Learned estimates of DFT results for materials that may not exist (not calculations):

ML-r²SCAN run on O₅PPa in C2/c, No. 15 finished: hole effective mass = 2.6 mₑ
ML-r²SCAN run on GeO₈Se₂ in P3̄, No. 147 finished: hole effective mass = 8 mₑ
ML-r²SCAN+rVV10 run on CsP₂ScSe₆ in P2₁2₁2₁, No. 19 finished: hole effective mass = 3.0 mₑ
ML-r²SCAN+rVV10 run on F₆GeZr in P2/c, No. 13 finished: hole effective mass = 2.3 mₑ
ML-r²SCAN run on NaLaSnS4 in Imma finished: hole effective mass = 1.5 mₑ
ML-r²SCAN run on CsLiS in P6₃/mmc, No. 194 finished: hole effective mass = 1.6 mₑ
ML-r²SCAN+rVV10 run on ordered CSe₀.₂₅S₀.₇₅ in P1̄, No. 2 finished: hole effective mass = 2.2 mₑ
ML-r²SCAN+U run on TiCrSb2O8 in Cmmm finished: hole effective mass = 5 mₑ
ML-r²SCAN+U run on Ge₇O₃₀W₇ in R3̄, No. 148 finished: hole effective mass = 7 mₑ
ML-r²SCAN run on P₁₂Ru₄Th in Cmcm, No. 63 finished: hole effective mass = 0.5 mₑ
ML-r²SCAN+U run on NiSeO₄·F₂O in C2/c, No. 15 finished: hole effective mass = 6 mₑ
ML-r²SCAN run on Na3Zr2VCd4Se9S in C2/m finished: hole effective mass = 1.6 mₑ